Surrogate-model predictions

| crystal | theory | remark | interfacial work of separation [J/m2] |
|---|---|---|---|
| rhombohedral NdAlO₃(011̄2) on kesterite Cu₂ZnSnS₄(001) | ML-predicted r2SCAN+rVV10 | - | 1.6 |
| cubic ScAs(100) on monoclinic Co₂Al₉(001) | ML-predicted r2SCAN+rVV10 | - | 1.85 |
| cubic ScPt(111) on α-BaCu₂S₂(101) | ML-predicted r2SCAN+rVV10 | this method failed a lab check: work of separation | 1.68 |
| rhombohedral LaCuO₃(011̄2) on post-perovskite CaPtO₃(110) | ML-predicted r2SCAN+rVV10 | this method failed a lab check: work of separation | 2.02 |
| Pnma ZrGe(010) on I222 Ag2BaSnS4(010) | ML-predicted r2SCAN+rVV10 | this method failed a lab check: work of separation | 1.49 |
| cubic FeNi₃(110) on fcc Au(100) | ML-predicted r2SCAN+rVV10 | - | 3.37 |
| cubic SrHg(110) on orthorhombic ScGe₂(021) | ML-predicted r2SCAN+rVV10 | - | 1.83 |
| orthorhombic CoGe₂(201) on hexagonal Re(101̄0) | ML-predicted r2SCAN+rVV10 | - | 3.76 |
| bcc K(111) on cubic AuZn(111) | ML-predicted r2SCAN+rVV10 | - | 1.4 |
| Cmc21 Sr2Nb2O7(010) on Fd-3m Ge(100) | ML-predicted r2SCAN+rVV10 | - | 0.41 |
| Fm-3m Cu(100) on P63mc ZnS(10-10) [4H polytype] | ML-predicted r2SCAN+rVV10 | this method failed a lab check: work of separation | 1.35 |
| tetragonal Y₂BiO₂(103) on hexagonal LaCu₂(101̄0) | ML-predicted r2SCAN+rVV10 | - | 1.7 |